Machine-learning estimates.

Q: What does ML-r2SCAN give for Y16W7ReO48 (P1, #1)?
A: The m*_DOS (electrons) is 8 m_0.

Task: estimate the ML-r2SCAN+rVV10 result for C4H8IAuOS (P21/c).
Answer: m*_DOS (electrons) 3 m_0

Q: What does ML-r2SCAN give for Li3ScS3 (I212121, #24)?
A: The m*_DOS (electrons) is 1.9 m_0.

Task: estimate the ML-r2SCAN result for MgTiO3 (I4/mcm).
Answer: m*_DOS (electrons) 2.0 m_0

Q: What does ML-r2SCAN+rVV10 give for Ge20H12Y2O8 (P-1, #2)?
A: The m*_DOS (electrons) is 1.3 m_0.

Q: What does ML-r2SCAN give for HoScIn2Ir2O12 (P21/c, #14)?
A: The m*_DOS (electrons) is 3 m_0.

Task: estimate the ML-r2SCAN result for Rb2GdMgScTiO7 (R-3, #148).
Answer: m*_DOS (electrons) 7 m_0

Q: What does ML-r2SCAN+rVV10 give for BaTl4Ge3Se10S3 (P4/nmm, #129)?
A: The m*_DOS (electrons) is 0.6 m_0.

Task: estimate the ML-r2SCAN+rVV10 result for RbTlNiF4 (Cmm2).
Answer: m*_DOS (electrons) 2.0 m_0

Q: What does ML-r2SCAN+rVV10 give for Ba33Te8As14Se4 (P21, #4)?
A: The m*_DOS (electrons) is 0.8 m_0.

Task: estimate the ML-r2SCAN+U+rVV10 result for Li2AgUBr8 (P-1, #2).
Answer: m*_DOS (electrons) 9 m_0

Q: What does ML-r2SCAN give for PbMo(AsO4)2 (P21/c, #14)?
A: The m*_DOS (electrons) is 6 m_0.

Q: What does ML-r2SCAN give for Ba2ZrSnO6 (Fm-3m, #225)?
A: The m*_DOS (electrons) is 0.7 m_0.

Q: What does ML-r2SCAN give for Cs2ZrH6 (Ama2, #40)?
A: The m*_DOS (electrons) is 2.5 m_0.

Q: What does ML-r2SCAN+rVV10 give for BeYAgTe2S (Cmcm)?
A: The m*_DOS (electrons) is 0.8 m_0.

Q: What does ML-r2SCAN give for Ba2GeO3F2 (Pnma, #62)?
A: The m*_DOS (electrons) is 0.5 m_0.